Formula; Symmetry; System; Theory; Remark; Result
(101) ZnNiGe surface; No. 74; -; ML-r2SCAN+rVV10; -; workfunction 4.53 eV
C₁₂H₁₅NO₄S; No. 2; -; ML-r2SCAN and r2SCAN+rVV10; -; ε_s 3.79
NH4ScP2O7; P21/c; -; ML-r2SCAN; -; conduction-band effective mass 14.0 m_e
ordered SrSn₀.₈Ge₀.₂O₃; No. 139; -; ML-r2SCAN; -; effective mass of holes 2.15 m_e
Zr₆SnBi; No. 38; -; ML-r2SCAN; -; Drude plasma frequency 2.59 eV
RuZn₁₅Sn₈Si₈P₃₂; No. 81; -; ML-r2SCAN; -; elastic shear modulus 49.0 GPa
ZnH₂₂C₁₃Br₄O₉; No. 186; -; ML-r2SCAN+rVV10; -; predicted band gap 4.19 eV
Sr₃CaSb₂O₉; No. 164; -; ML-r2SCAN; -; ΔE_f -2.53 eV per atom
Be3Ir on amorphous ZrO2 with 7 O/nm² between them; -; -; ML-r2SCAN; a learned potential made the glass; unrelaxed work of separation 3.95 J m-2
ZnSnGeO5; C2/c; -; ML-r2SCAN; -; effective mass of holes 3.22 m_e
(110) PdMg₈ surface; No. 139; -; ML-r2SCAN; -; workfunction 3.76 eV
amorphous Ga₀.₂₈Sb₀.₀₇Se₀.₆₅; -; -; ML-r2SCAN with HSE06's shift; "a learned potential made the glass; this method failed a lab check"; predicted Tauc optical gap 1.53 eV
Y₂MgSiTe₄; No. 121; temperature: 300; ML-r2SCAN+rVV10; -; average lattice thermal conductivity κ_L at 300 K without isotope scattering (Boltzmann transport equation, r2SCAN) 1.43 W/mK
Ba₂HfS₄; No. 11; absolute temperature 300 K; ML-r2SCAN; -; κ_lat without phonon-isotope scattering 0.92 W/mK
Nb₃AlIn₆Ga₂O₁₈; No. 83; -; ML-r2SCAN+U and HSE06; -; ε_s 31.9
amorphous Ga₀.₁₈Se₀.₈₂; -; -; ML-HSE06; a learned potential made the glass; predicted E_g excluding tail states 1.84 eV
amorphous SiO₂/HfO₂ interface modified by an oxide layer of 50 at.% Al and 50 at.% Ga on a cation basis; -; -; ML-r2SCAN; "a learned potential made the glass; this method failed a lab check; the HfO2 is largely crystalline"; threshold voltage shift ΔV_th 0.166 V
HfNi6Ge4; P-6m2; -; ML-r2SCAN; -; Drude plasma frequency 3.13 eV
Mg on CdS(000-1); -; -; ML-r2SCAN; -; interfacial energy -1.81 J m-2
(101̄0) AlSb surface; No. 186; -; ML-r2SCAN; -; VBM depth below vacuum 5.09 eV
ordered HfSn₀.₅Ge₀.₅O₄; No. 121; neutral point defect V(O), O-rich regime; ML-r2SCAN; -; defect formation enthalpy ΔH_f 3.99 eV
Si(001)–TiPt₈ interface, with segregated Pt; -; -; ML-r2SCAN with HSE06 band edges; this method failed a lab check; φ_Bn 0.71 eV
GaSb(110)–LaPt₅ interface; -; -; ML-r2SCAN with HSE06 band edges; this method failed a lab check; φ_Bn 0.42 eV
P63mc CuI(11-20) on Pbca PdS2(001), fit 2; -; -; ML-r2SCAN+rVV10 with HSE06 band edges; -; VBM of CuI relative to PdS₂ 0.09 eV